{"formula": "melt-quenched amorphous Si29.3In12.6O19.2N38.9", "xc": "ML-r2SCAN with HSE06's shift", "remark": "a learned potential made the glass; this method failed a lab check", "predicted Tauc gap [eV]": 3.38}
{"formula": "melt-quenched amorphous AlTeSe (atomic ratio Al:Te:Se = 38:48:14)", "xc": "ML-r2SCAN with HSE06's shift", "remark": "a learned potential made the glass; this method failed a lab check", "predicted Tauc gap [eV]": 1.65}
{"formula": "amorphous As67Nb16Mg10W7 oxide", "xc": "ML-r2SCAN with HSE06's shift", "remark": "a learned potential made the glass; this method failed a lab check", "predicted Tauc gap [eV]": 4.27}
{"formula": "melt-quenched amorphous Si21.9B14.9Al4.5O29.9N28.7", "xc": "ML-r2SCAN with HSE06's shift", "remark": "a learned potential made the glass; this method failed a lab check", "predicted Tauc gap [eV]": 5.08}
{"formula": "amorphous Sc85Al15 oxide", "xc": "ML-r2SCAN with HSE06's shift", "remark": "a learned potential made the glass; this method failed a lab check", "predicted Tauc gap [eV]": 5.48}
{"formula": "melt-quenched amorphous W24Y1.5O74.4", "xc": "ML-r2SCAN with HSE06's shift", "remark": "a learned potential made the glass; this method failed a lab check", "predicted Tauc gap [eV]": 3.99}
{"formula": "amorphous Ge26As15Te35Si24", "xc": "ML-r2SCAN with HSE06's shift", "remark": "a learned potential made the glass; this method failed a lab check", "predicted Tauc gap [eV]": 0.68}
{"formula": "melt-quenched amorphous Si22.3Zr9.1La2.4O66.3", "xc": "ML-r2SCAN with HSE06's shift", "remark": "a learned potential made the glass; this method failed a lab check", "predicted Tauc gap [eV]": 5.90}
{"formula": "melt-quenched amorphous Zr24.3Zn8.1Al4.4O63.2", "xc": "ML-r2SCAN with HSE06's shift", "remark": "a learned potential made the glass; this method failed a lab check", "predicted Tauc gap [eV]": 5.12}
{"formula": "amorphous Si57Al24Zr10B9 oxynitride with 59% N", "xc": "ML-r2SCAN with HSE06's shift", "remark": "a learned potential made the glass; this method failed a lab check", "predicted Tauc gap [eV]": 3.80}
{"formula": "melt-quenched amorphous Si28.3Ba7.5O64.2", "xc": "ML-r2SCAN with HSE06's shift", "remark": "a learned potential made the glass; this method failed a lab check", "predicted Tauc gap [eV]": 6.38}
{"formula": "melt-quenched amorphous Y24.4Lu11.6B4O60", "xc": "ML-r2SCAN with HSE06's shift", "remark": "a learned potential made the glass; this method failed a lab check", "predicted Tauc gap [eV]": 5.24}